Cu₃Dy₃Te₃P₂S₂ (space group P312), (10-12) slab
functional: ML-RPBE
adsorption energy of COOH by RPBE: -0.67 eV

Bi₂Sn₂GdRbS₇ (space group P-1)
functional: ML-r2SCAN+rVV10 and HSE06
static permittivity: 32.6

ZnIr₃Y₂As₄ (space group P-4m2)
functional: ML-r²SCAN
plasma frequency: 3.95 eV

Ir₄SN₄O (space group P6₃/m)
functional: ML-HSE06
estimated band gap: 0.12 eV

Pd₂Al (space group Immm), Al and Pd on each other's sites, charge: 0
functional: ML-r²SCAN
energy to exchange two nearby atoms: 1.40 eV

In₂Ra₃O₆ (space group I4/mmm)
functional: ML-r²SCAN
remark: without LO-TO splitting
top optical phonon: 551 cm⁻¹

Al₅Ru₆In (space group Cmmm), (010) slab
functional: ML-r²SCAN
surface energy: 2.19 J/m²

Nd₁₁La₅O₂₄ (space group P1)
functional: ML-HSE06
electronic permittivity: 3.74

rhombohedral nickel(II) sulfide (02-21)/tetragonal AgYTe₂ (100) junction
functional: ML-r2SCAN+rVV10
remark: this method failed a lab check
work of separation: 0.73 J/m²

Zn₃Au₄MgY₂ (space group P-4m2)
functional: ML-r²SCAN
estimated band gap: 0.00 eV

Pb2HgO2(SeO4) (space group P-1)
functional: ML-r²SCAN
bulk modulus: 35.1 GPa

melt-quenched amorphous Hf₀.₆₄As₀.₂Se₀.₁₆
functional: ML-r2SCAN+rVV10
remark: a learned potential made the glass
density: 11.69 g/cm³

Sr₄Se₃S (space group R-3m), (10-17) slab
functional: ML-r²SCAN
ionization potential: 4.69 eV

Im-3m Na(100) on P-62m CaP(10-10)
functional: ML-r2SCAN+rVV10 with HSE06 band edges
remark: this method failed a lab check
electron barrier: 0.26 eV

NiP₂O₆ (space group C2/c)
functional: ML-r2SCAN+U
bulk modulus: 88 GPa

Sc₆TeO₁₂ (space group R-3), I-for-O substitution
functional: ML-r2SCAN with HSE06 band edges
remark: further charges may be stable
transition level above valence band (0/-1): 3.81 eV